ML estimates for real and hypothetical materials:

We ran ML-r²SCAN+rVV10 with HSE06 band edges on a RbO(001)/Ca2GeO4(101) heterostructure and found that its valence-band offset (RbO minus Ca2GeO4) is 2.45 eV.
When Ti2RhTe6 (C2/m) is calculated with ML-r²SCAN+rVV10, the shear modulus of elasticity is 16.7 GPa.
When Mo3Sr on an a-Al2O3 substrate, with 4.5 O/nm² at the interface is calculated with ML-r2SCAN (remark: a learned potential made the glass), the unrelaxed work of separation is 2.23 J m-2.
We ran ML-HSE06 on SrNbO3F (Pna21) and found that its estimated band gap Eg is 4.70 eV.
When MgGe(SO4)3 (R3c) is calculated with ML-r2SCAN (remark: without LO-TO splitting), the top zone-centre optical mode is 1376 1/cm.
When tetragonal Zn3Mg2Li10Si5 (P4/m, #83) is calculated with ML-r2SCAN, the ρ(300 K) is 31.2 μΩ cm.
We ran ML-HSE06 on Sr7InGe6P7 (P-62m) and found that its estimated band gap Eg is 0.07 eV.
When one arsenic and one tellurium atom with their lattice sites swapped in rhombohedral As2Te2Hg (R-3m, #166) (charge: 0) is calculated with ML-r²SCAN+rVV10, the close anti-site pair energy is 0.26 eV.